Surrogate-model predictions

Calculations on the AgLaOS(102) (P4/nmm)/LiH(100) (Fm-3m) interface with ML-predicted r2SCAN+rVV10 yield a work of interfacial separation of 0.71 J m⁻². Calculations on P2/c MgWO4(010) on Pnma GeSe(100) with ML-predicted r2SCAN+rVV10 yield a work of interfacial separation of 0.33 J m⁻². Calculations on the YCu5(0001) (P6/mmm)/PdSi(101) (Pnma) interface with ML-predicted r2SCAN+rVV10 yield a work of interfacial separation of 2.96 J m⁻². With ML-predicted r2SCAN+rVV10, we obtain for the TaB(001) (Cmcm)/GdVO4(100) (I4_1/amd) interface (remark: this method failed a lab check: work of separation) a work of interfacial separation of 1.83 J m⁻². Calculations on P63/mmc Hf(10-10) on Pm-3m YbPd(111) with ML-predicted r2SCAN+rVV10 yield a work of interfacial separation of 3.29 J m⁻². Calculations on the CaO(100) (Fm-3m)/MgGeP2(101) (I-42d) interface with ML-predicted r2SCAN+rVV10 yield a work of interfacial separation of 0.65 J m⁻². Calculations on F-43m NdPdBi(100) on C2/c GdNbO4(110) with ML-predicted r2SCAN+rVV10 yield a work of interfacial separation of 1.34 J m⁻². With ML-predicted r2SCAN+rVV10, we obtain for the Rb2PtCl6(111) (Fm-3m)/MoTe2(0001) (P6_3/mmc) interface a work of interfacial separation of 0.29 J m⁻². With ML-predicted r2SCAN+rVV10, we obtain for the Bi2MgO6(110) (P4_2/mnm)/HfGeO4(112) (I4_1/a) interface a work of interfacial separation of 1.52 J m⁻². With ML-predicted r2SCAN+rVV10, we obtain for the FePt(100) (P4/mmm)/RbHoSe2(0001) (R-3m) interface (remark: this method failed a lab check: work of separation) a work of interfacial separation of 0.46 J m⁻². With ML-predicted r2SCAN+rVV10, we obtain for the Bi2Ir2O7(100) (Fd-3m)/Nb5Te4(110) (I4/m) interface a work of interfacial separation of 1.23 J m⁻². With ML-predicted r2SCAN+rVV10, we obtain for the Cu2GeSe3(010) (Cc)/ZrGeTe4(010) (Cmc2_1) interface a work of interfacial separation of 0.34 J m⁻². With ML-predicted r2SCAN+rVV10, we obtain for the SrTiO3(100) (Pm-3m)/BaSb2O6(10-12) (P-31m) interface a work of interfacial separation of 1.38 J m⁻². Calculations on the LaPb3(100) (Pm-3m)/ZnV2O6(10-1) (C2/m) interface with ML-predicted r2SCAN+rVV10 (remark: this method failed a lab check: work of separation) yield a work of interfacial separation of 1.68 J m⁻². Calculations on the WO3(001) (P4/nmm)/Sr2TiO4(001) (I4/mmm) interface with ML-predicted r2SCAN+rVV10 yield a work of interfacial separation of 0.44 J m⁻². With ML-predicted r2SCAN+rVV10, we obtain for the PdCu3(110) (Pm-3m)/HfGe2(010) (Cmcm) interface a work of interfacial separation of 3.53 J m⁻².